Estimates from a network trained on simulations (not calculations).

With ML-r2SCAN+rVV10, we obtain for Lu3MgN (space group No. 65) a Drude plasma energy ħΩ_p of 2.27 eV.

Calculations on Ge51Se20Te16Sb13 glass with ML-r2SCAN+rVV10 (remark: a learned potential made the glass) yield a gravimetric density of 5.30 g/cm3.

With ML-r2SCAN+rVV10 with HSE06 band edges, we obtain for cubic carbon(100)/orthorhombic barium titanate (010), fit 2 a hole barrier from C into BaTiO3 of 2.27 eV.

With ML-hybrid DFT (HSE06), we obtain for F_S in Nb2S9 (space group No. 2) (remark: further charges may be stable) an acceptor ionization energy (−1/0) of 0.58 eV.